Neural-network predictions for materials that may not exist.

We ran ML-r2SCAN on the (121) surface plane of Ba1 Lu2 O4 (space group #62) and found that its meta-GGA (r2SCAN) adsorption energy for *S is -0.49 eV.
When the (11-20) surface of CdAl4Sb4S (space group R3m) is calculated with an ML model of the study of adsorption in HSE06+D4 (starting from r2SCAN+rVV10's structures), the adsorption energy ΔE_S calculated with HSE06+D4 is -0.58 eV.
We ran ML-RPBE on the (112) surface plane of As1 In2 P1 (space group #115) and found that its RPBE E_ad(CO) is -0.21 eV.
When the (041) surface of V2CrRu3 (space group Cmmm) is calculated with ML-RPBE, the RPBE E_ad(OH) is -1.27 eV.
When the (0001) surface plane of Mg4 S8 Sn1 (space group #166) is calculated with ML-RPBE, the RPBE E_ad(OH) is 0.72 eV.
When the (11-22) surface plane of Ca2 Cu1 Pt1 Si1 (space group #191) is calculated with ML-r2SCAN, the meta-GGA (r2SCAN) adsorption energy for *F is -2.59 eV.
When the (0001) surface plane of As1 Cu1 Ni1 Sb1 (space group #166) is calculated with an ML model of the study of adsorption in HSE06+D4 (starting from r2SCAN+rVV10's structures), the adsorption energy E_ads of COOH calculated using HSE06 with the D4 dispersion correction is -0.13 eV.
We ran ML-RPBE on the (0001) surface of PtZnTi4N3 (space group P3m1) and found that its DFT-RPBE adsorption energy E_ads of O is 0.94 eV.
We ran ML-RPBE on the (0001) surface of SrThB4C2 (space group R-3m) and found that its DFT-RPBE adsorption energy E_ads of N is -0.48 eV.
We ran an ML model of the study of adsorption in HSE06+D4 (starting from r2SCAN's structures) on the (001) surface of Hf2P3 (space group Pnma) and found that its adsorption energy E_ads of CO calculated using HSE06 with the D4 dispersion correction is -0.96 eV.
When the (211) surface plane of Ag4 Sr1 Y3 (space group #123) is calculated with an ML model of the study of adsorption in HSE06+D4 (starting from r2SCAN's structures), the adsorption energy ΔE_S calculated with HSE06+D4 is -3.44 eV.
We ran ML-r2SCAN on the (001) surface plane of Bi1 Co6 Cu5 Si4 Y3 (space group #123) and found that its meta-GGA (r2SCAN) adsorption energy for *O is -1.02 eV.
We ran an ML model of the study of adsorption in HSE06 (starting from r2SCAN's structures) on the (110) surface plane of Ge1 P1 Rh1 Zn1 (space group #216) and found that its HSE06 adsorption energy of O is 0.15 eV.
We ran an ML model of the study of adsorption in HSE06 (starting from r2SCAN's structures) on the (100) surface plane of tetragonal BiFeO3 and found that its HSE06 adsorption energy of OH is 1.03 eV.
When the (001) surface plane of Al1 Co4 Ge3 (space group #75) is calculated with ML-RPBE, the RPBE E_ad(OH) is 0.10 eV.
We ran an ML model of the study of adsorption in HSE06 (starting from r2SCAN's structures) on the (111) surface plane of Ge1 Ir1 Mg1 (space group #216) and found that its HSE06 adsorption energy of O is 0.18 eV.
When the (110) surface plane of Cu4 Ga8 Mg1 Rh3 (space group #221) is calculated with ML-RPBE, the RPBE E_ad(CO) is -1.08 eV.
We ran ML-r2SCAN on the (11-20) surface plane of Al1 C3 Co2 O3 Y3 (space group #193) and found that its meta-GGA (r2SCAN) adsorption energy for *H is -0.92 eV.
We ran ML-r2SCAN on the (012) surface plane of Cu6 Mo1 Nd3 Si8 (space group #14) and found that its meta-GGA (r2SCAN) adsorption energy for *O is -1.62 eV.
When the (010) surface of Li3VO4 (space group Pmn21) is calculated with an ML model of the study of adsorption in HSE06 (starting from r2SCAN's structures), the HSE06 adsorption energy of H2O is -0.77 eV.
We ran an ML model of the study of adsorption in HSE06+D4 (starting from r2SCAN's structures) on the (010) surface plane of Al1 Ba5 (space group #12) and found that its adsorption energy ΔE_H calculated with HSE06+D4 is -0.81 eV.
We ran ML-RPBE on the (100) surface plane of spinel HgCr2S4 and found that its RPBE E_ad(OH) is 0.26 eV.
When the (001) surface plane of Ag1 Fe1 Ni6 (space group #123) is calculated with ML-RPBE, the DFT-RPBE adsorption energy E_ads of H is -0.27 eV.
We ran ML-RPBE on the (201) surface plane of Fe2 Ga1 Ni1 (space group #127) and found that its DFT-RPBE adsorption energy E_ads of H is -0.61 eV.